# Learned estimates of DFT results for possibly hypothetical materials

[ML-HSE06+SOC] InP/GaAs₁₋ₓSbₓ (x = 0.375) interface, pseudomorphic on GaAs(110) (remark: this method failed a lab check): conduction band discontinuity ΔE_c (positive if higher in GaAs₀.₆₂₅Sb₀.₃₇₅) = 0.2 eV
[ML-HSE06+SOC] InₓAl₁₋ₓP (x = 0.3125)/GaAs interface, pseudomorphic on AlAs(001) (remark: this method failed a lab check): conduction band discontinuity ΔE_c (positive if higher in GaAs) = 0.0 eV